Machine-learning estimates, not calculations

compound; theory; interfacial work of separation [J/m^2]
Na (110)/LiTl (110) interface; ML-estimated r2SCAN+rVV10; 0.78